Surrogate-model predictions

As_{i} migration in zirconium oxide ZrO2 (space group P21/c, monoclinic) (monoclinic, charge state +3) was studied in ML-predicted HSE06 hybrid DFT, where its migration barrier equals 3.02 eV.
Au migration by the interstitial mechanism in HfSiO4 (space group I41/amd) (zircon-type, charge +3) was studied in ML-r2SCAN meta-GGA, where its migration barrier equals 0.9 eV.
Within estimated r2SCAN meta-GGA, Au_{i} migration in cadmium telluride CdTe (space group F-43m, cubic) (zinc-blende, charge state +3) is found to have a migration barrier of 0.89 eV.
Vacancy-mediated As diffusion on the Ni sublattice in nickel silicide NiSi (space group Pnma, orthorhombic) (orthorhombic) was studied in surrogate r2SCAN meta-GGA, where its migration barrier equals 2.25 eV.
Cd migration by the interstitial mechanism in Y2O3 (space group Ia-3) (bixbyite, charge 0) was studied in estimated HSE06 hybrid DFT, where its migration barrier equals 1.05 eV.
Cr_{i} migration in indium oxide In2O3 (space group Ia-3, cubic) (bixbyite, charge state +2) was studied in ML-r2SCAN meta-GGA, where its migration barrier equals 1.08 eV.
Within ML-estimated HSE06 hybrid DFT, Pt migration by the interstitial mechanism in ZnTe (space group F-43m) (zinc-blende, charge 0) is found to have a migration barrier of 0.53 eV.
Within estimated r2SCAN meta-GGA, O_{i} migration in titanium silicide TiSi2 (space group Fddd, orthorhombic) (C54) is found to have a migration barrier of 0.96 eV.
Within ML-estimated HSE06 hybrid DFT, Co_{i} migration in magnesium oxide MgO (space group Fm-3m, cubic) (rock-salt, charge state +2) is found to have a migration barrier of 0.52 eV.
Within ML-estimated r2SCAN meta-GGA, As_{i} migration in tin oxide SnO (space group P4/nmm, tetragonal) (tetragonal, charge state -1) is found to have a migration barrier of 1.03 eV.
Sb_{i} migration in Ge (space group Fd-3m, cubic) (diamond-cubic, charge state +2) was studied in surrogate HSE06 hybrid DFT, where its migration barrier equals 1.16 eV.
Within ML-predicted HSE06 hybrid DFT, vacancy-mediated Fe diffusion on the C sublattice in SiC (space group P63mc, hexagonal) (4H, charge state +2) is found to have a migration barrier of 5.63 eV.